Estimates for ideal, clean interfaces

Within ML-r2SCAN+rVV10, fcc Cu(110) on top of rhombohedral RbLaO<sub>2</sub>(0001) (remark: this method failed a lab check: work of separation) is found to have a W<sub>sep</sub> of 0.44 J m⁻².
Within ML-r2SCAN+rVV10, MAX-phase V<sub>2</sub>GaC(0001) on top of rhombohedral RbErS<sub>2</sub>(0001) (remark: this method failed a lab check: work of separation) is found to have a W<sub>sep</sub> of 0.39 J m⁻².